Surrogate-model predictions

We ran ML-estimated HSE on the Fe–vacancy pair moving on the Hf sublattice in polar orthorhombic hafnium oxide [No. 29] (q=-3) and found that its migration barrier is 2.85 eV.